Machine-learning estimates, not calculations

Task: estimate the ML-estimated HSE06 result for substitutional In on the Zn site as a nearest neighbour of interstitial N in wurtzite ZnO.
Answer: binding energy (positive if they attract) (In_Zn(+1) + N_i(+1) → In_Zn–N_i(+2)) -0.65 eV

Task: estimate the ML-estimated HSE06 result for the first-neighbour pair formed by substitutional Si on the O site and the Na interstitial in α-quartz SiO2.
Answer: stabilization energy of the pair in Si_O(+3) + Na_i(+1) → Si_O–Na_i(+4) -1.42 eV

Task: estimate the estimated HSE06 result for an interstitial Mn atom and the Ta_In substitutional defect side by side in zinc-blende InP in F-43m.
Answer: equilibrium binding energy at the conduction band's bottom 0.57 eV

Task: estimate the ML-estimated HSE06 result for Sn on the Ga sublattice and one Re atom in place of a host Ga atom side by side in wurtzite GaN.
Answer: complex binding energy, Re_Ga(-1) + Sn_Ga(+1) → Re_Ga–Sn_Ga(0) 0.45 eV

Task: estimate the surrogate HSE06 result for a single H interstitial adjacent to an extra Fe atom between lattice sites in silicon.
Answer: neutral-state association energy 1.61 eV

Q: What does ML-predicted HSE06 give for N at a site normally held by Si paired with the F interstitial at nearest-neighbour distance in 4H-SiC in P63mc?
A: The neutral-state association energy is 3.54 eV.

Q: What does surrogate HSE06 give for substitutional Ga on the Mg site and Fe substituting for Mg on neighbouring sites in rock-salt MgO?
A: The binding energy (positive if they attract) (Fermi level at the valence band's top) is -0.76 eV.

Q: What does ML-HSE06 give for Ta on Ga's site next to Y on Ga's site in zinc-blende GaAs?
A: The neutral complex dissociation energy is 0.11 eV.